Surrogate-model predictions

| compound | functional | remark | work of separation [J m-2] |
|---|---|---|---|
| tetragonal InGaAs2 (100) [zincblende (110)] covered by tetragonal AlGaAs2 (100) [zincblende (110)] | surrogate r²SCAN+rVV10 | - | 1.7 |
| P-3m1 SnS2(0001) on F-43m GaN(100) | surrogate r²SCAN+rVV10 | - | 1.9 |
| hexagonal TaSi2 (0001) covered by hexagonal Ti2GaC (0001) | surrogate r²SCAN+rVV10 | - | 4.9 |
| rhombohedral SmSI (0001) covered by hexagonal Si3N4 (0001) | surrogate r²SCAN+rVV10 | - | 0.6 |
| orthorhombic Ba3P4 (100) covered by tetragonal Mo3B2 (201) | surrogate r²SCAN+rVV10 | this method failed a lab check: work of separation | 2.5 |
| hexagonal Na3As (10-10) covered by trigonal Ti2O (10-10) | surrogate r²SCAN+rVV10 | this method failed a lab check: work of separation | 1.4 |
| Fm-3m Co2FeAl(111) on P-6m2 WC(10-11) | surrogate r²SCAN+rVV10 | - | 4.7 |
| Cmc21 Cs2Se3(110) on P-3m1 Nd2O2Se(0001) | surrogate r²SCAN+rVV10 | - | 0.5 |
| cubic Mo3Si (110) covered by hcp Tl (10-11) | surrogate r²SCAN+rVV10 | - | 2.3 |
| B2 TiRe (110) covered by orthorhombic Fe3C (010) | surrogate r²SCAN+rVV10 | - | 5 |
| BaSO4 (100) (baryte structure)–Sc (0001) interface | surrogate r²SCAN+rVV10 | this method failed a lab check: a work of adhesion's change between two substrates | 1.1 |
| fcc Al (111) covered by fcc Rh (100) | surrogate r²SCAN+rVV10 | - | 5.5 |
| Im-3m Na(100) on P63/mmc Ru(10-10) | surrogate r²SCAN+rVV10 | - | 1.8 |
| cubic NiAl (110) covered by tetragonal Ta2B (211) | surrogate r²SCAN+rVV10 | - | 4.2 |
| cubic antiperovskite Ca3PN (100) covered by rock-salt CdO (100) | surrogate r²SCAN+rVV10 | - | 1.2 |
| rhombohedral Ga2O3 (01-12) covered by orthorhombic Sr2Si (001) | surrogate r²SCAN+rVV10 | - | 1.5 |
| I41md TaAs(103) on P63/mmc MnAs(10-10) | surrogate r²SCAN+rVV10 | - | 1.3 |
| rhombohedral MnTiO3 (10-14) covered by fcc Ag (111) | surrogate r²SCAN+rVV10 | this method failed a lab check: work of separation | 0.8 |
| rock-salt KF (100) covered by cubic La2Hf2O7 (110) | surrogate r²SCAN+rVV10 | - | 0.6 |
| α-GaGeTe (0001) covered by orthorhombic Ru5Si3 (010) | surrogate r²SCAN+rVV10 | this method failed a lab check: work of separation | 0.9 |
| hexagonal InN (10-10) covered by α-MoGe2 (100) | surrogate r²SCAN+rVV10 | this method failed a lab check: work of separation | 2 |
| orthorhombic TiGe2 (010) covered by fcc Cu (110) | surrogate r²SCAN+rVV10 | - | 2.4 |
| trigonal Se (10-10) covered by tetragonal Ta3B2 (110) | surrogate r²SCAN+rVV10 | this method failed a lab check: work of separation | 4 |
| tetragonal K2PtCl4 (100) covered by hexagonal YGa2 (11-20) | surrogate r²SCAN+rVV10 | this method failed a lab check: work of separation | 0.4 |
| cubic PbSe (111) covered by delafossite PtCoO2 (0001) | surrogate r²SCAN+rVV10 | this method failed a lab check: work of separation | 2.5 |
| R-3m KDyS2(10-14) on F-43m SiGe(110) | surrogate r²SCAN+rVV10 | - | 0.8 |
| P63/mmc Os(10-11) on P63/mmc Ho(10-11) | surrogate r²SCAN+rVV10 | - | 4.3 |
| P6/mmm CoSn(10-10) on Pm-3m Sr3SnO(100) | surrogate r²SCAN+rVV10 | - | 1.7 |
| P6/mmm YB2(10-11) on F-43m CdS(110) | surrogate r²SCAN+rVV10 | this method failed a lab check: work of separation | 1.8 |
| cubic CrN (100) covered by cubic MgS (100) | surrogate r²SCAN+rVV10 | - | 0.6 |
| Fm-3m Co2MnGa(100) on P-6m2 WN(10-10) | surrogate r²SCAN+rVV10 | - | 3.8 |
| P-3m1 Ni2In3(0001) on Cmcm ZrSi(010) | surrogate r²SCAN+rVV10 | - | 1.8 |